Estimates for ideal, clean interfaces

Crystal, Functional, Remark, Ideal work of separation [J/m²]
cubic HfN(100)/hexagonal GdInO₃(101̄0) junction, ML-predicted r2SCAN+rVV10, this method failed a lab check: work of separation, 2.35
Fd-3m LaRu2(100) on Pnma MoO3(100), ML-predicted r2SCAN+rVV10, this method failed a lab check: work of separation, 3.37